{"formula": "Zr in hcp Co at 800 K", "xc": "ML-DFT (r2SCAN)", "ΔG_seg at grain boundaries [eV]": -0.88}
{"formula": "Sn7GeO16", "sg": "Immm", "case": "Ga on Sn's site", "xc": "an ML model of the study of a defect (r²SCAN, against HSE06's band edges, with one trapped carrier's self-interaction removed)", "remark": "further charges may be stable", "defect formation energy for a midgap Fermi level, minimized over the allowed atomic chemical potentials [eV]": 1.44}
{"formula": "hexagonal TmHTe", "sg": "P-6m2", "case": "temperature: 300", "xc": "ML-DFT (r2SCAN)", "mean κ_lat at 300 K with no phonon–isotope scattering (r2SCAN phonon BTE) [W/m·K]": 16.9}
{"formula": "I4/mcm TlInSe2(110) on P42/m PdS(001)", "xc": "ML-r²SCAN+rVV10 with HSE06 band edges", "E_v(film) - E_v(substrate) [eV]": 0.48}